Approximate values: calculated results with some random noise added.

Going by approximate r2SCAN meta-GGA, the partition energy (inside Ge less inside Si) for the Cl interstitial at the interface between Ge and the Si(111) substrate (areal density 1.95 × 10¹⁴ cm⁻²) (remark: another sort of site lies lower) should be about -0.3 eV.
For Mg in place of Al or Ga at the interface of AlAs on GaAs(001) (1.56×10¹⁴ per cm²), we find the approximate r2SCAN meta-GGA partition energy (inside AlAs less inside GaAs) to be 0.15 eV.
For the partition energy (inside Si0.5Ge0.5 less inside Ge) of Si0.5Ge0.5 on Ge(001) with a substitutional Al impurity (Ge or Si site) at the interface (areal density 1.55 × 10¹⁴ cm⁻²) (remark: the alloy is an ordered stand-in), approximate HSE06 hybrid DFT yields about 0.23 eV.
Next is interfacial H_i in Si0.75Ge0.25/Si(001) (areal density 1.69 × 10¹⁴ cm⁻²) (remark: the alloy is an ordered stand-in), where approximate r2SCAN meta-GGA puts the partition energy (inside Si0.75Ge0.25 less inside Si) at about -0.1 eV.
Checked the approximate r2SCAN meta-GGA partition energy (inside Si0.5Ge0.5 less inside Ge) for Si0.5Ge0.5 on Ge(001) with a substitutional Mg impurity (Ge or Si site) at the interface (areal density 1.55 × 10¹⁴ cm⁻²) (remark: the alloy is an ordered stand-in) and got about 0.46 eV.
The table lists the approximate HSE06 hybrid DFT partition energy (inside GaAs less inside Ge) for interfacial Cu_i in GaAs/Ge(110) (areal density 1.46 × 10¹⁴ cm⁻²) (remark: another sort of site lies lower) as about 0.2 eV.
For the partition energy (inside Si less inside Si0.75Ge0.25) of the Si/Si0.75Ge0.25(001) heterojunction with Na incorporated interstitially at the interface (areal density 1.66 × 10¹⁴ cm⁻²) (remark: the alloy is an ordered stand-in), approximate HSE06 hybrid DFT yields about 0.09 eV.
